Estimated by a model fitted to DFT

Formula & Functional & Remark & Work of interfacial separation [J/m2] \\
\hline
Fm-3m Ir2P(100) on I-42d ZnGeAs2(100) & estimated r2SCAN+rVV10 & this method failed a lab check: work of separation & 3.42 \\
CaF$_{2}$ (110)/BaAu$_{2}$O$_{4}$ (112) junction & estimated r2SCAN+rVV10 & - & 0.92 \\
CoAl (110)/La$_{2}$BiO$_{2}$ (101) junction & estimated r2SCAN+rVV10 & - & 1.8 \\
CsS (011)/MgBe$_{2}$N$_{2}$ (10$\bar{1}$1) junction & estimated r2SCAN+rVV10 & - & 0.26 \\